Q: What does ML-r²SCAN give for Ba₁₀Ca₅Ti₃Te₃O₃₀ (#186) (T = 300 K)?
A: The isotopically pure lattice thermal conductivity is 1.24 W/(m K).

Task: estimate the ML-r²SCAN result for Ti₄SnO₁₀ (#18) (T = 300 K).
Answer: isotopically pure lattice thermal conductivity 4.2 W/(m K)

Task: estimate the ML-r2SCAN+rVV10 result for Ba₃Ga₂Se₆ (#15) (T = 300 K).
Answer: isotopically pure lattice thermal conductivity 0.73 W/(m K)

Q: What does ML-r2SCAN+rVV10 give for NaIn₅S₈ (#119) (temperature: 300)?
A: The mean lattice thermal conductivity with one isotope of each element at 300 K by the Boltzmann equation in r2SCAN is 2.18 W/(m K).

Task: estimate the ML-r²SCAN result for YBO₃ (#4) (T = 300 K).
Answer: isotopically pure lattice thermal conductivity 4.0 W/(m K)

Task: estimate the ML-r²SCAN result for IrIn (#198) (T = 300 K).
Answer: isotopically pure lattice thermal conductivity 3.3 W/(m K)

Task: estimate the ML-r²SCAN result for Mg₃Zn₅TePb₉S₁₆ (#12) (T = 300 K).
Answer: isotopically pure lattice thermal conductivity 0.85 W/(m K)

Task: estimate the ML-r2SCAN+D4 result for MgP (Pnma).
Answer: mean lattice thermal conductivity with one isotope of each element at 300 K by the Boltzmann equation in r2SCAN 6.6 W/(m K)

Q: What does ML-r²SCAN give for SrYMgRuO₆ (#1) (T = 300 K)?
A: The isotopically pure lattice thermal conductivity is 4.0 W/(m K).

Q: What does ML-r²SCAN give for Mg₃Sc₄Ni₃O₁₂ (#139)?
A: The mean lattice thermal conductivity with one isotope of each element at 300 K by the Boltzmann equation in r2SCAN is 17.2 W/(m K).

Q: What does ML-r²SCAN give for Cs₂ZnTe₂ (#14)?
A: The mean lattice thermal conductivity with one isotope of each element at 300 K by the Boltzmann equation in r2SCAN is 0.316 W/(m K).

Q: What does ML-r2SCAN+rVV10 give for MgBr₂ (#72) (temperature: 300)?
A: The mean lattice thermal conductivity with one isotope of each element at 300 K by the Boltzmann equation in r2SCAN is 1.56 W/(m K).

Q: What does ML-r²SCAN give for Mg₂Zn₃TeS₄ (#4)?
A: The mean lattice thermal conductivity with one isotope of each element at 300 K by the Boltzmann equation in r2SCAN is 8.9 W/(m K).

Task: estimate the ML-r²SCAN result for Ca₃Y₇NO₁₂ (#8) (temperature: 300).
Answer: mean lattice thermal conductivity with one isotope of each element at 300 K by the Boltzmann equation in r2SCAN 5.8 W/(m K)

Task: estimate the ML-r²SCAN result for K₂LiScF₆ (#225) (T = 300 K).
Answer: isotopically pure lattice thermal conductivity 1.85 W/(m K)

Task: estimate the ML-r²SCAN result for K2Mg(GeO3)2 (R-3m) (at 300 K).
Answer: isotopically pure lattice thermal conductivity 5.7 W/(m K)